Learned estimates of DFT results for materials that may not exist.

PtTe2 monolayer/AuAl2(111) interface
functional: ML-r2SCAN+rVV10
unrelaxed separation energy per unit area: 0.92 J m⁻²

β-Ga0.75Al1.25O3/β-Ga0.5Al1.5O3 heterojunction on a (001) β-Al0.25Ga1.75O3 substrate
functional: an ML model of a dielectric-dependent hybrid + spin-orbit coupling
remark: this method failed a lab check
electron barrier from β-Al1.25Ga0.75O3 into β-Al1.5Ga0.5O3: 0.17 eV

Zr3Sb on amorphous ZrO2
functional: ML-r2SCAN meta-GGA
remark: a learned potential made the glass
unrelaxed interfacial separation energy per unit area: 2.93 J m⁻²

La1 Se1 Sn1 Ti1 Y1 in P4/mmm, #123
functional: ML-r2SCAN+rVV10
shear modulus: 41.4 GPa

Cu(001) on Sr-ended SrZrO3(101) (orthorhombic perovskite structure)
functional: ML-r2SCAN+rVV10 with HSE06 band edges
n-SBH: 1.77 eV

amorphous iron-cobalt-germanium-phosphorus (65 at.% Fe, 10 at.% Co, 9 at.% Ge and 16 at.% P)
functional: ML-r2SCAN meta-GGA
remark: a learned potential made the glass
ΔEf: -0.08 eV per atom

cadmium niobate (Cd2Nb2O7) in P1, #1
functional: ML-r2SCAN meta-GGA
enthalpy of formation: -2.35 eV per atom

ZrScMn3Pt3 in R-3m, (10-11) surface
functional: an ML model of the study of adsorption in HSE06 (starting from r2SCAN's structures)
E_ads(O) from HSE06: -1.83 eV